Machine-learning estimates, not calculations

hexagonal GaN, complex formed by F replacing N and Ba replacing Ga; ML-predicted HSE06 hybrid DFT; binding energy of the complex ((Ba_Ga-F_N) (q = +2) from Ba_Ga (q = 0) + F_N (q = +2), energy cost of separating the pair): 1.3 eV
wurtzite AlN, complex formed by the Cl interstitial and the C interstitial; ML-predicted HSE06 hybrid DFT; binding energy of the complex ((C_i-Cl_i) (q = +1) from C_i (q = 0) + Cl_i (q = +1), energy cost of separating the pair): 1.76 eV
zinc-blende ZnS (F-43m), C on S's site next to C on S's site; estimated HSE06 hybrid DFT; binding energy of the complex ((C_S-C_S) (q = -1) from C_S (q = -1) + C_S (q = 0), energy cost of separating the pair): 1.18 eV
θ-Al2O3 (C2/m), complex formed by Y replacing Al and Hf replacing Al; ML-predicted HSE06 hybrid DFT; binding energy of the complex ((Hf_Al-Y_Al) (q = -1) from Hf_Al (q = -1) + Y_Al (q = 0), energy cost of separating the pair): 0.58 eV